# Output of a DFT surrogate for real and hypothetical materials (not calculations)

compound  space group  case  method  remark  result
Zr13Te2Pd13F2  C2/m  -  ML-r2SCAN  -  E$_{f}$ -0.93 eV atom⁻¹
Sc2PbS  P4/nmm  neutral S vacancy, S-rich  ML-r2SCAN  -  defect formation enthalpy ΔH$_{f}$ 4.70 eV
Ta$_{3}$Sb/a-Al$_{2}$O$_{3}$  -  -  ML-r2SCAN  a learned potential made the glass  W$_{sep}$ (unrelaxed) 0.72 J/m²
BaNaZrNbO$_{6}$  F-43m  -  ML-HSE06  -  predicted band gap 3.73 eV
Rb$_{3}$TaO$_{4}$(21-30) surface  P6$_{3}$mc  -  ML-r2SCAN  -  ionization energy 4.00 eV
bilayer of GeTe  -  -  ML-r2SCAN+rVV10  this method failed a lab check  work of adhesion 0.343 J/m²
LuTa$_{9}$TiBe$_{2}$Mo$_{15}$  Fm-3m  -  ML-r2SCAN  -  predicted band gap 0.00 eV
SrGa2Te4  Cccm  -  ML-HSE06  -  clamped-ion dielectric permittivity ε(∞) 7.70
Y$_{5}$SiTe$_{4}$  C2/m  -  ML-HSE06  -  predicted band gap 0.00 eV
BaSrCaB$_{2}$Se$_{6}$  P2/m  -  ML-HSE06  -  predicted band gap 2.55 eV
Ho$_{3}$O$_{4}$(OH)  P-1  -  ML-HSE06  4f levels left out  predicted band gap 5.70 eV
P4/nmm BiOI (001) on an I4$_{1}$/amd Mg$_{2}$NF (001) substrate  -  -  ML-r2SCAN+rVV10 with HSE06 band edges  -  ΔE$_{v}$ (BiOI relative to Mg$_{2}$NF) -1.78 eV
Fd-3m Ge(110) on Fd-3m Ge(100), fit 2  -  -  ML-r2SCAN+rVV10 with HSE06 band edges  -  ΔE$_{v}$ (film relative to the substrate) -0.07 eV
ZrTa$_{3}$Fe$_{3}$W  I4/mmm  -  ML-r2SCAN  -  E$_{f}$ -0.02 eV atom⁻¹
AlZn$_{3}$Ga$_{6}$Sn$_{2}$Pt$_{36}$  P4  -  ML-r2SCAN  -  plasma energy 3.19 eV
P63/mmc LiO(10-12) on P-4m2 InGaP2(100) [zincblende (110)]  -  -  ML-r2SCAN+rVV10 with HSE06 band edges  -  ΔE$_{v}$ (LiO relative to InGaP$_{2}$) -1.56 eV
Zr$_{2}$BaPt$_{3}$(0001) surface  R-3m  -  ML-r2SCAN  -  work function Φ 2.10 eV
ZrFe$_{2}$(010) surface  Cmcm  -  ML-r2SCAN  -  surface energy 2.27 J/m²
a-Sn$_{28}$Te$_{72}$ (at.%)  -  -  ML-r2SCAN+rVV10  a learned potential made the glass  Young's modulus (Y) 23.0 GPa
amorphous SiO$_{2}$/HfO$_{2}$ interface modified by an oxide layer of 75 at.% Te and 25 at.% Lu on a cation basis  -  -  ML-r2SCAN  a learned potential made the glass; this method failed a lab check; the HfO2 is largely crystalline  threshold-voltage change (ΔV$_{TH}$) -0.676 V
NbLi2RbTe4  Ama2  -  ML-r2SCAN+rVV10  -  hole effective mass 0.86 m_0
Sr6GaN5  P63/mcm  neutral N vacancy, N-rich  ML-r2SCAN  -  defect formation enthalpy ΔH$_{f}$ 0.94 eV
MgNi$_{2}$Ga$_{2}$  P4/mbm  -  ML-r2SCAN  -  E$_{f}$ -0.33 eV atom⁻¹
a-(SiO$_{2}$)$_{0.601}$(La$_{2}$O$_{3}$)$_{0.266}$(Sc$_{2}$O$_{3}$)$_{0.133}$  -  -  an ML model of a learned potential  -  specific mass 4.35 g/cm^3
crystalline Be$_{3}$Pt/a-Al$_{2}$O$_{3}$  -  -  ML-r2SCAN  a learned potential made the glass  W$_{sep}$ (unrelaxed) 2.64 J/m²
ZnSnSb$_{2}$I$_{8}$  R3m  -  ML-r2SCAN  -  shear modulus μ 5.1 GPa
Ag$_{2}$Cd$_{2}$AlV$_{3}$O$_{12}$(010) surface  Cc  -  ML-PBEsol  -  surface energy 0.63 J/m²
amorphous As14Ge7Te79  -  -  ML-r2SCAN+rVV10  a learned potential made the glass  gravimetric density 5.52 g/cm^3
Nb$_{2}$PSe$_{2}$  R3m  -  ML-optB88-vdW  -  E$_{f}$ -0.95 eV atom⁻¹
a-Hf$_{0.5}$La$_{0.44}$Al$_{0.06}$O$_{0.857}$N$_{0.595}$  -  -  ML-r2SCAN+rVV10  a learned potential made the glass  gravimetric density 7.74 g/cm^3
Ca8ZnFe6SnSi16O48  C2  (100) surface  ML-r2SCAN+U  -  surface energy 1.03 J/m²
fcc aluminium  -  Hf as a dilute alloying solute  ML-r2SCAN  -  heat of solution ΔH$_{sol}$ from the pure element -1.09 eV